# Output of a DFT surrogate for real and hypothetical materials (not first-principles results)

ML-r²SCAN+D3 run on amorphous As28Ga6Ge10Se56 (remark: a learned potential made the glass) finished: estimated E_gap (excl. tail states) = 1.67 eV
ML-r²SCAN+D3 run on melt-quenched amorphous Ga21Ge12S37Si30 (remark: a learned potential made the glass) finished: estimated E_gap (excl. tail states) = 1.70 eV
ML-HSE06 run on melt-quenched amorphous Ge23Sb23Se43Si11 (remark: a learned potential made the glass) finished: estimated E_gap (excl. tail states) = 1.67 eV
ML-HSE06 run on melt-quenched amorphous Al0.56Si0.44OxNy (N/(N+O) = 0.21) (remark: a learned potential made the glass) finished: estimated Eg (with band tails) = 4.53 eV
ML-HSE06 run on melt-quenched amorphous Si0.69Al0.22Ti0.09O1.89 (remark: a learned potential made the glass) finished: estimated Eg (with band tails) = 4.66 eV
ML-r²SCAN run on melt-quenched amorphous Y0.42Si0.34Al0.24O1.67 (remark: a learned potential made the glass) finished: estimated Eg (with band tails) = 4.54 eV
ML-r²SCAN+D3 run on melt-quenched amorphous As30Sb19Si4Te47 (remark: a learned potential made the glass) finished: estimated E_gap (excl. tail states) = 1.04 eV
ML-HSE06 run on melt-quenched amorphous Ga9Ge14S26Se40Te11 (remark: a learned potential made the glass) finished: estimated E_gap (excl. tail states) = 2.04 eV
ML-r²SCAN run on amorphous Si76Al19Ta5 oxide (remark: a learned potential made the glass) finished: estimated Eg (with band tails) = 4.36 eV
ML-r²SCAN+D3 run on melt-quenched amorphous Ge17S59Sb13Si11 (remark: a learned potential made the glass) finished: estimated E_gap (excl. tail states) = 2.09 eV
ML-HSE06 run on amorphous Sc42Si32Y15Ta11 oxide (remark: a learned potential made the glass) finished: estimated Eg (with band tails) = 5.35 eV
ML-HSE06 run on amorphous Ti47Ge37Al16 oxide (remark: a learned potential made the glass) finished: estimated Eg (with band tails) = 4.28 eV